Machine-learning estimates, not calculations

formula; space group; system; functional; remark; result
Al2O3; C2/m; Nb interstitial carrying total charge +2, θ-phase; ML-predicted HSE06; -; migration barrier 1.37 eV
silicon; -; nearest-neighbour pair of interstitial Mn and the Mn_i defect; estimated HSE06; shallow levels aren't counted; transition level above valence band (+2/+1) 0.69 eV
SiGe, ordered as zinc blende (the real alloy is random); -; substitutional Sn on the Si site next to the B_Si substitutional defect; surrogate HSE06; -; binding energy for B_Si(-1) + Sn_Si(0) → B_Si–Sn_Si(-1) 0.09 eV
4H-SiC; P63mc; nearest-neighbour configuration of one C atom in an interstitial position and the Ti_Si substitutional defect; ML-predicted HSE06; -; fixed-charge binding energy (q = -1) 1.48 eV
β-Si3N4; -; complex of Ga at a Si site and a Si atom occupying a N site; estimated HSE06; shallow levels aren't counted; position of the +1/0 level above the VBM 1.89 eV
zinc-blende AlAs; -; tellurium substituting for arsenic beside a phosphorus atom occupying an arsenic site; estimated HSE06; -; binding energy (positive if they attract) (Fermi level at mid-gap) 0.04 eV
Ga2O3; C2/m; Cr on interstitial sites [+1], β-phase; estimated r2SCAN; -; migration enthalpy 0.34 eV
2H-WS2; P63/mmc; vacant S site paired with a single Mg atom replacing W at nearest-neighbour distance; ML-HSE06; -; pair binding energy at total charge -3 0.62 eV